ML estimates for real and hypothetical materials (not first-principles results)

Q: What does ML-r²SCAN+rVV10 give for Ti3MnP4O12 (C2/c)?
A: The bulk modulus B_0 is 99 GPa.

Task: estimate the ML-r²SCAN+rVV10 result for Rb3Na6Ga4As7 (P-1).
Answer: shear modulus 16.6 GPa

Q: What does ML-r²SCAN+U give for MnGaAlF6 (P312) (remark: without LO-TO splitting)?
A: The highest optical phonon frequency at Γ is 566 cm⁻¹.

Task: estimate the ML-r²SCAN+rVV10 result for bilayer SiH (remark: this method failed a lab check).
Answer: interfacial work of separation 0.155 J/m^2

Q: What does ML-r²SCAN give for amorphous SiO2/HfO2 with a mixed-oxide dipole layer (75% Ho, 25% Po) (remark: a learned potential made the glass; this method failed a lab check; the HfO2 is largely crystalline)?
A: The change in threshold voltage is -0.663 V.

Q: What does ML-DD-r²SCANH with spin-orbit coupling give for Ba3Ga2WO9 (C2/c)?
A: The predicted band gap is 5.52 eV.

Task: estimate the ML-r²SCAN+rVV10 result for Sb3Zr4 in bilayer form (remark: this method failed a lab check).
Answer: interfacial work of separation 0.427 J/m^2

Q: What does an ML model of a dielectric-dependent hybrid with spin–orbit coupling give for a PbSnO3/PbZrO3 heterostructure, coherently strained to (001)-oriented LaInO3 (remark: this method failed a lab check)?
A: The conduction band offset (PbZrO3 relative to PbSnO3) is 0.81 eV.

Q: What does ML-r²SCAN give for crystalline Mo3HfN4 on a-Al2O3 (remark: a learned potential made the glass; this method failed a lab check)?
A: The eWF is 3.45 eV.

Q: What does ML-r²SCAN+rVV10 give for K2Te5 (C2/m) (at 300 K)?
A: The lattice thermal conductivity κ_pure of isotopically pure material is 0.78 W/(m·K).

Q: What does ML-r²SCAN+U+rVV10 give for the SeO2(010) surface (Pnma)?
A: The surface energy σ is 0.31 J/m^2.

Task: estimate the ML-HSE06 result for FrK2I3 (P-3m1).
Answer: predicted band gap 4.73 eV

Q: What does ML-r²SCAN+rVV10 on a learned potential's paths give for vacancy-mediated tellurium self-diffusion in La3InSiTe7 (P6_3) (ion charge: -2, path: the easiest)?
A: The diffusion barrier is 1.01 eV.

Task: estimate the ML-optB86b-vdW result for CaMnHf2Se6 (Pmn2_1).
Answer: ΔE_f -1.29 eV per atom

Q: What does ML-r²SCAN give for Y2Zr3Si3F30 (Pmmm) (remark: without LO-TO splitting)?
A: The highest optical phonon frequency at Γ is 856 cm⁻¹.

Task: estimate the ML-r²SCAN result for La2NiIr4As3 (P-4m2).
Answer: bulk modulus B_0 172 GPa

Q: What does ML-r²SCAN+U give for the Mg2Ti3Sn3O13(31-1) surface (C2/m)?
A: The surface energy σ is 0.84 J/m^2.

Task: estimate the ML-r²SCAN result for Si0.61Y0.27Sc0.12O1.673N0.088 glass (remark: a learned potential made the glass).
Answer: predicted E_g including tail states 4.11 eV

Q: What does ML-HSE06 with spin–orbit coupling give for an InxGa1−xAs (x = 0.4375)/In0.4375Ga0.5625As0.75Sb0.25 heterostructure, coherently strained to (001)-oriented Al0.1875Ga0.8125As (remark: this method failed a lab check)?
A: The valence band offset (In0.4375Ga0.5625As relative to In0.4375Ga0.5625As0.75Sb0.25) is -0.39 eV.

Q: What does ML-r²SCAN give for amorphous Ta68Co17Al8Si7 (remark: a learned potential made the glass)?
A: The mass per unit volume is 14.06 g cm⁻³.

Q: What does ML-r²SCAN give for Bi0.4Si0.24Ti0.21Mg0.15O1.326N0.216 glass (remark: a learned potential made the glass)?
A: The zero-frequency dielectric constant is 19.2.

Task: estimate the ML-r²SCAN result for Al3GaAg3Pd (P-3m1).
Answer: bulk resistivity at room temperature 9.1 μΩ-cm

Q: What does ML-r²SCAN+rVV10 with HSE06 band edges give for the Re(10-10)–1L-h-BN interface (remark: this method failed a lab check)?
A: The Schottky barrier height for electrons is 2.43 eV.

Task: estimate the ML-r²SCAN+rVV10 result for 58.3SiO2-31.2ZnO-4.2P2O5-6.2BaO glass (mol%) (remark: a learned potential made the glass).
Answer: mass per unit volume 3.18 g cm⁻³

Q: What does ML-r²SCAN+D3 give for As7Sb5Se88 glass (remark: a learned potential made the glass)?
A: The predicted gap without tail states is 1.49 eV.

Q: What does ML-HSE06 give for BaBeSiO4 (Cm)?
A: The high-frequency dielectric constant is 2.80.

Q: What does ML-r²SCAN+U+rVV10 give for Li2BaMnV2O8 (P-3)?
A: The bulk modulus B_0 is 87 GPa.

Q: What does ML-r²SCAN+rVV10 with HSE06 band edges give for a film of Cu2HgGeS4(001) on Ge(111), fit 2?
A: The valence band offset (Cu2HgGeS4 relative to Ge) is -0.68 eV.

Task: estimate the ML-r²SCAN result for ScZnIn (P-62m).
Answer: predicted band gap 0.00 eV

Q: What does ML-r²SCAN+rVV10 give for LuAcS3 (Pnma) (at 300 K)?
A: The lattice thermal conductivity κ_pure of isotopically pure material is 1.97 W/(m·K).

Q: What does ML-r²SCAN give for Rb2Pd3S4 (Fmmm)?
A: The ΔE_f is -0.88 eV per atom.

Task: estimate the ML-r²SCAN result for the Ti8VBi2(031) surface (Immm).
Answer: surface energy σ 1.45 J/m^2